Predictions of a model fitted to DFT for materials that may not exist (not calculations)

Calculations on Pt₆MnMg [P4/mmm] with ML-r2SCAN yield a ΔH_f of -0.58 eV/atom.
With ML-r2SCAN, we obtain for ZnNaBr₃ [R-3] a ΔH_f of -1.29 eV/atom.
Calculations on Sr₃O₄H₂ [I2₁3] with ML-r²SCAN+U yield a ΔH_f of -2.38 eV/atom.
Calculations on Mg5Ag6Pt [Immm] with ML-r2SCAN yield a ΔH_f of -0.24 eV/atom.
Calculations on RbK2InCl6 [Pnma] with ML-r²SCAN+rVV10 yield a ΔH_f of -1.99 eV/atom.
With ML-r2SCAN, we obtain for BiNaRb₄Te [R3m] a ΔH_f of -0.78 eV/atom.
Calculations on Cs4SnO4 [Fddd] with ML-r2SCAN yield a ΔH_f of -1.61 eV/atom.
With ML-r2SCAN, we obtain for Ga₃Zn₂Ge₅ [P-3m1] a ΔH_f of 0.08 eV/atom.
Calculations on Li3La8Bi4O3 [I4/m] with ML-r2SCAN yield a ΔH_f of -1.62 eV/atom.
Calculations on Be2B7N7Te2 [P3] with ML-r²SCANh yield a ΔH_f of -1.23 eV/atom.
With ML-r2SCAN, we obtain for SnNi₈In₉Ce₁₁Sb₄ [P4/nmm] a ΔH_f of -0.71 eV/atom.
Calculations on BiTl₃F₆ [P2₁/c] with ML-r²SCAN+U yield a ΔH_f of -2.16 eV/atom.